Machine-learning estimates, not calculations

Calculations on an extra, interstitial beryllium atom beside hafnium on the aluminum site in theta-Al2O3 in C2/m with ML-HSE06 yield a reaction energy gain for Hf_Al(-1) + Be_i(0) → Hf_Al–Be_i(-1) of 1.03 eV. Calculations on the interstitial W atom with charge +2 in Ga2O3 (β-phase) with ML-r2SCAN yield a migration barrier of 1.28 eV. Calculations on the Sb-on-C substitution and Mg at a site normally held by C side by side in diamond with ML-HSE06 yield a binding energy (positive if they attract) (Fermi level at mid-gap) of 3.78 eV. With ML-HSE06, we obtain for a nearest-neighbor pair of As substituting for N and substitutional As on the N sublattice in wurtzite AlN (remark: shallow levels aren't counted) a (+1/0) level measured from the valence band maximum of 1.97 eV. With ML-HSE06, we obtain for Fe on Hf's site next to In on Hf's site in monoclinic HfO2 in P21/c (remark: shallow levels aren't counted) a location of ε(+1/0) above the valence band edge of 0.55 eV. Calculations on a nearest-neighbor pair of a Na_i interstitial and a vacant Si site in α-quartz SiO2 with ML-estimated HSE06 yield a pair binding energy at total charge -3 of 5.39 eV. Calculations on the Na interstitial as a nearest neighbour of a single Be atom replacing Ga in CuAu-I ordered InGaAs2 in P-4m2 (an ordered alloy) with ML-estimated HSE06 yield a pair binding energy for a Fermi level at the conduction band's bottom of 0.33 eV. Calculations on Ca on the Ga site paired with an I atom occupying a N site in wurtzite GaN with ML-estimated HSE06 yield a binding energy (positive if they attract) (between neutral defects) of 3.44 eV.